Rough figures, taken from calculations and perturbed at random.

With exchange and correlation described by approximate HSE06 + SOC, the hole barrier from the first layer into the second for In0.375Ga0.625As/Al0.125Ga0.875As0.3125Sb0.6875 on InP(001) is -0.6 eV.
Note that the approximate r2SCAN meta-GGA segregation energy at the deepest site for a solid solution of potassium in aluminum at a temperature of 850 K is about -2.27 eV.
Q: What is the approximate HSE06 hybrid DFT binding energy (positive if they attract) (N_O(+1) + H_i(+1) → N_O–H_i(+2)) for N on O's site next to interstitial H in θ-Al2O3 (C2/m)? A: -0.05 eV.
Method: approximate r2SCAN meta-GGA; property: unrelaxed work of separation; structure: Ba3Cd on amorphous ZrO2 (remark: a learned potential made the glass); value: about 2.6 J/m².
